At the ML-r²SCAN level, the (001) surface plane of TiMoSi4 (space group P4/mmm) shows an E_surf of 2.07 J m-2.
At the ML-r²SCAN level, the (100) surface plane of LaRhIrGe2 (space group I-42m) shows an E_surf of 1.31 J m-2.
According to ML-r²SCAN, the (113) surface plane of TiWC2 (space group P4/mmm) has an E_surf of 1.79 J m-2.
According to ML-r2SCAN+U, the (100) surface of MnInF3 (space group P1) has an E_surf of 0.25 J m-2.
According to ML-r²SCAN, the (010) surface of TaGe15Te2PdSe8O8 (space group Pmn21) has an E_surf of 0.14 J m-2.
At the ML-r2SCAN+rVV10 level, the (02-21) surface of Al2Te3 (space group P-3m1) shows an E_surf of 0.25 J m-2.
According to ML-r²SCAN, the (20-23) surface plane of RuFe (space group P6_3/mmc) has an E_surf of 2.61 J m-2.
At the ML-r²SCAN level, the (001) surface of Cd11Mg4InPTe15 (space group Cm) shows an E_surf of 0.34 J m-2.
According to ML-r²SCAN, the (100) surface plane of AgHg2BSe4 (space group I-4) has an E_surf of 0.23 J m-2.
At the ML-r²SCAN level, the (0001) surface of InZr4S8 (space group R-3m) shows an E_surf of 0.04 J m-2.
At the ML-r²SCAN level, the (001) surface of Y4Ge3Si (space group Pmm2) shows an E_surf of 0.99 J m-2.
At the ML-r²SCAN level, the (100) surface of CsBiTe2 (space group Fd-3m) shows an E_surf of 0.18 J m-2.